Neural-network predictions for real and hypothetical materials

[ML-DD-RSH-CAM] trigonal Y2O3 (space group P-3m1), Mn-for-Y substitution (remark: further charges may be stable): (0/+1) defect level above the top of the valence band = 1.76 eV
[ML-DFT (r2SCAN)] Al2Zn4Si2Ge (space group Pmma, No. 51): bulk elastic modulus = 82 GPa
[ML-HSE06 with spin–orbit coupling] Al0.5625Ga0.4375As/In0.25Al0.75As on GaSb(001) (remark: this method failed a lab check): barrier height for electrons going from Al0.5625Ga0.4375As to In0.25Al0.75As = 0.17 eV
[ML-r²SCAN+rVV10] Mo2Se3S (space group P-6m2, No. 187): average linear thermal expansivity at room temperature = 7.8 ppm/K
[ML-r²SCAN+rVV10] amorphous Si0.66P0.28Zn0.03La0.03O2.095 (remark: a learned potential made the glass): gravimetric density = 2.47 g/cm³
[ML-r²SCANh] BaCuTaSe4 (space group P2_1/m, No. 11): high-frequency dielectric constant ε∞ = 5.77
[ML-r²SCAN+U+rVV10] Ba3ZnON2 (102) surface (space group P4/mmm, No. 123): surface energy = 0.59 J/m2
[ML-r²SCAN+U] ZnMnVO4 (space group Cmcm, No. 63) (remark: without LO-TO splitting): highest-frequency Γ mode without LO–TO splitting = 815 1/cm